Estimated by a model fitted to DFT

{"formula": "beta-SiC", "case": "C_{Si}–Sc_{C} center", "xc": "ML-HSE06", "binding energy Eb (C_{Si}× + Sc_{C}• -> (C_{Si}–Sc_{C})•, positive if bound) [eV]": 2.47}
{"formula": "zincite (ZnO)", "case": "Cl_{O}–P_{O} center", "xc": "ML-predicted HSE06", "binding energy Eb (EF at midgap, positive if bound) [eV]": 0.27}
{"formula": "diamond cubic Si", "sg": "Fd-3m, no. 227", "case": "Pd_{Si}–Cr_{i} center", "xc": "estimated HSE06", "remark": "shallow levels aren't counted", "(+/0) charge transition level above the VBM [eV]": 0.36}
{"formula": "cubic BAs", "sg": "F-43m", "case": "N on As's site next to interstitial Mn", "xc": "ML-predicted HSE06", "binding energy Eb (EF at midgap, positive if bound) [eV]": 0.85}
{"formula": "monoclinic HfO2", "case": "Ba_{Hf}–Cr_{i} center", "xc": "ML-predicted HSE06", "binding energy Eb (Ba_{Hf}′′ + Cr_{i}••• -> (Ba_{Hf}–Cr_{i})•, positive if bound) [eV]": 2.03}
{"formula": "SnO", "sg": "P4/nmm", "case": "Mo migration by the interstitial mechanism, tetragonal, charge +3", "xc": "ML-predicted r²SCAN", "migration barrier [eV]": 1.21}
{"formula": "cubic GaSb", "sg": "F-43m, no. 216", "case": "diffusion of interstitial vanadium, zinc-blende, q = +2", "xc": "surrogate r²SCAN", "migration barrier [eV]": 1.17}
{"formula": "h-BN", "sg": "P63/mmc", "case": "Na on B's site next to O on N's site", "xc": "ML-predicted HSE06", "binding energy Eb (Na_{B}× + O_{N}• -> (Na_{B}–O_{N})•, positive if bound) [eV]": 2.57}
{"formula": "tetragonal HfSiO4", "sg": "I41/amd, no. 141", "case": "diffusion of interstitial arsenic, zircon-type, q = 0", "xc": "estimated r²SCAN", "migration barrier [eV]": 0.61}
{"formula": "wurtzite AlN", "sg": "P63mc, no. 186", "case": "Mn_{Al}–Ti_{Al} center", "xc": "ML-estimated HSE06", "remark": "shallow levels aren't counted", "(+/0) charge transition level above the VBM [eV]": 1.69}
{"formula": "zinc-blende InP", "case": "Be_{In}–Ga_{P} center", "xc": "ML-predicted HSE06", "binding energy Eb (neutral defects, positive if bound) [eV]": 1.43}
{"formula": "monoclinic ZrO2", "sg": "P21/c", "case": "P on Zr's site next to Sb on Zr's site", "xc": "ML-estimated HSE06", "binding energy Eb (EF at the CBM, positive if bound) [eV]": 0.02}
{"formula": "diamond (C)", "case": "Ti_{C}–C_{i} center", "xc": "ML-predicted HSE06", "binding energy Eb (Ti_{C}× + C_{i}× -> (Ti_{C}–C_{i})×, positive if bound) [eV]": 2.56}
{"formula": "CuAu-I ordered InGaAs2", "sg": "P-4m2", "case": "C on In's site next to interstitial Cu, an ordered alloy", "xc": "surrogate HSE06", "remark": "shallow levels aren't counted", "(2+/0) charge transition level above the VBM [eV]": 0.44}
{"formula": "alpha-quartz SiO2", "sg": "P3221, no. 154", "case": "Hf_{Si}–Zn_{Si} center", "xc": "ML-HSE06", "binding energy Eb (Hf_{Si}× + Zn_{Si}• -> (Hf_{Si}–Zn_{Si})•, positive if bound) [eV]": 0.6}
{"formula": "θ-Al2O3", "sg": "C2/m", "case": "Ca on Al's site next to a vacancy of Al", "xc": "estimated HSE06", "remark": "shallow levels aren't counted", "(2−/3−) charge transition level above the VBM [eV]": 2.42}
{"formula": "HfZrO4", "sg": "Pc", "case": "Ba on Hf's site next to Cu on Hf's site, an ordered alloy", "xc": "ML-predicted HSE06", "remark": "shallow levels aren't counted", "(3−/4−) charge transition level below the CBM [eV]": 3.09}
{"formula": "monoclinic Ga2O3", "case": "I_{O}–V_{O} center", "xc": "ML-HSE06", "binding energy Eb (I_{O}• + V_{O}•• -> (I_{O}–V_{O})•••, positive if bound) [eV]": 0.08}
{"formula": "diamond-cubic Ge", "sg": "Fd-3m", "case": "interstitial Be next to interstitial Li", "xc": "ML-predicted HSE06", "binding energy Eb (neutral defects, positive if bound) [eV]": 0.51}
{"formula": "rhombohedral LaAlO3", "sg": "R-3c", "case": "Zn on La's site next to a vacancy of Al", "xc": "ML-estimated HSE06", "binding energy Eb (Zn_{La}× + V_{Al}•• -> (Zn_{La}–V_{Al})••, positive if bound) [eV]": 0.79}
{"formula": "cubic ZnTe", "sg": "F-43m, no. 216", "case": "diffusion of interstitial iron, zinc-blende, q = +2", "xc": "ML-estimated r²SCAN", "migration barrier [eV]": 0.55}
{"formula": "orthorhombic Si2N2O", "sg": "Cmc21, no. 36", "case": "Cl_{N}–H_{i} center", "xc": "surrogate HSE06", "binding energy Eb (neutral defects, positive if bound) [eV]": 2.09}
{"formula": "cubic Sc2O3", "sg": "Ia-3", "case": "Ga on Sc's site next to In on Sc's site", "xc": "ML-HSE06", "binding energy Eb (EF at the CBM, positive if bound) [eV]": -0.43}
{"formula": "2H-WSe2", "case": "F_{Se}–Se_{i} center", "xc": "ML-predicted HSE06", "remark": "shallow levels aren't counted", "(+/0) charge transition level above the VBM [eV]": 0.65}
{"formula": "cubic GaAs", "case": "Se_{As}–Si_{As} center", "xc": "estimated HSE06", "binding energy Eb (neutral defects, positive if bound) [eV]": 1.63}
{"formula": "wurtzite GaN", "sg": "P63mc, no. 186", "case": "Lu_{Ga}–V_{N} center", "xc": "ML-predicted HSE06", "binding energy Eb (Lu_{Ga}× + V_{N}× -> (Lu_{Ga}–V_{N})×, positive if bound) [eV]": 0.78}
{"formula": "rutile SnO2", "sg": "P42/mnm", "case": "Al on Sn's site next to Na on Sn's site", "xc": "ML-estimated HSE06", "remark": "shallow levels aren't counted", "(2−/3−) charge transition level above the VBM [eV]": 1.85}
{"formula": "alpha-quartz GeO2", "sg": "P3121, no. 152", "case": "Na_{Ge}–Ti_{Ge} center", "xc": "surrogate HSE06", "remark": "shallow levels aren't counted", "(2+/+) charge transition level above the VBM [eV]": 0.49}